Properties predicted by machine learning for real and hypothetical materials

compound, space group, theory, cohesive energy with spin-orbit coupling [eV/atom]
rhombohedral Ca2Au9Bi intermetallic, R-3m, ML-DFT-r2SCAN, 3.56